Estimates, from a fitted model

ML-estimated energy of formation [eV/atom]:
MoMn<sub>2</sub>, -0.05
La<sub>3</sub>Mg<sub>22</sub>, -0.09
KBiF₄ (P6̄, No. 174), -2.6
Pm<sub>2</sub>S<sub>3</sub> (#229), -2.4
NaAlBr<sub>4</sub>, -1.6
NdPb₃F₁₅, -2.4
YbCe<sub>3</sub>O<sub>12</sub>, -2.8
K<sub>3</sub>SbO<sub>4</sub>, -1.9
RbInGeO<sub>4</sub> (#33), -2.0
KReS4, -0.67
ErBr2.945I0.155, -2.1
Er3As, -0.8
As<sub>2</sub>C<sub>2</sub>, 0.36
Cs<sub>3</sub>Tc<sub>3</sub>Te<sub>2</sub>O<sub>16</sub>, -1.6
SeF<sub>2</sub> (#72), -1.4
BaY<sub>2</sub>I<sub>8</sub>, -1.7
Y<sub>4</sub>Sn<sub>23</sub>Ni<sub>6</sub>, -0.39
NaTl<sub>4</sub>S<sub>4</sub>, -0.44
EuAu<sub>2</sub> (#74), -0.75
KPd<sub>13</sub>, -0.02
LaNi, -0.27
Ca3EuAl2S7, -2.1
In4B3H3O12, -2.0
TlBiO<sub>2</sub>F<sub>2</sub>, -1.6
VS<sub>1.0013</sub>O<sub>0.0417</sub>, -1.2
NiWS<sub>4</sub>, -0.56
Ag2P, 0.02
Sr<sub>2</sub>V<sub>2</sub>Se<sub>2</sub>O<sub>13</sub>, -2.1
RbGaI<sub>4</sub>, -1.0
CuLi2SO5, -1.8
SmBrO4, -1.5
KDyF4, -4.0